ML estimates for possibly hypothetical materials

* a-Si0.56Ta0.3Al0.14O2.08: ML-HSE06 (remark: a learned potential made the glass) estimated Eg (with band tails) 4.98 eV
* a-Ge0.15Si0.1Te0.75: ML-HSE06 (remark: a learned potential made the glass) estimated electronic gap not counting tail states 1.35 eV
* amorphous silicon magnesium oxynitride (Mg/(Si+Mg) = 0.45, N/(N+O) = 0.27): ML-HSE06 (remark: a learned potential made the glass) estimated Eg (with band tails) 4.28 eV
* a-Sb0.32Te0.68: ML-HSE06 (remark: a learned potential made the glass) estimated electronic gap not counting tail states 1.13 eV
* amorphous Ge26Si16S58: ML-HSE06 (remark: a learned potential made the glass) estimated electronic gap not counting tail states 2.76 eV
* a-Ge0.16Si0.17Te0.41Se0.06S0.2: ML-HSE06 (remark: a learned potential made the glass) estimated electronic gap not counting tail states 1.79 eV
* a-Ge0.23Te0.51Se0.22S0.04: ML-HSE06 (remark: a learned potential made the glass) estimated electronic gap not counting tail states 1.53 eV
* amorphous Mg50Sb50 oxynitride with 30% N: ML-HSE06 (remark: a learned potential made the glass) estimated Eg (with band tails) 2.90 eV
* amorphous Sb21Te6As7Se66: ML-r2SCAN+D3 (remark: a learned potential made the glass) estimated electronic gap not counting tail states 1.15 eV
* a-Ge0.24Si0.13S0.63: ML-HSE06 (remark: a learned potential made the glass) estimated electronic gap not counting tail states 3.00 eV
* amorphous Si57La29Sc14 oxide: ML-HSE06 (remark: a learned potential made the glass) estimated Eg (with band tails) 5.78 eV
* a-Ga–S (30 at.% Ga and 70 at.% S): ML-r2SCAN+D3 (remark: a learned potential made the glass) estimated electronic gap not counting tail states 1.93 eV
* a-As0.45S0.55: ML-r2SCAN+D3 (remark: a learned potential made the glass) estimated electronic gap not counting tail states 2.02 eV
* amorphous Ge14As38Si36Te12: ML-r2SCAN+D3 (remark: a learned potential made the glass) estimated electronic gap not counting tail states 1.37 eV
* amorphous Si90Sc10 oxide: ML-r2SCAN (remark: a learned potential made the glass) estimated Eg (with band tails) 4.82 eV
* amorphous Si73Mg27 oxynitride with 21% N: ML-HSE06 (remark: a learned potential made the glass) estimated Eg (with band tails) 4.58 eV